Properties predicted by machine learning for possibly hypothetical materials (not calculations)

an ML model of a dielectric-dependent hybrid + spin-orbit coupling run on β-Ga1.75In0.25O3/β-Al1.25In0.5Ga0.25O3 heterojunction on a (−201) β-Al0.25In0.25Ga1.5O3 substrate (remark: this method failed a lab check) finished: conduction-band offset (second layer minus the first layer) = 0.69 eV
ML-DFT (PBEsol) run on orthorhombic Ni1 Pt5 Rh2 in Fmmm finished: shear modulus G = 103 GPa
ML-r2SCAN+rVV10 with HSE06 band edges run on perovskite LaRhO3(001) on top of tetragonal InGaAs2(001) [zincblende (100)] finished: valence-band offset (film minus the substrate) = -1.10 eV
ML-r2SCAN with HSE06 band edges run on VAu2 on ZnSe(110) (remark: this method failed a lab check) finished: Schottky barrier height for electrons = 1.03 eV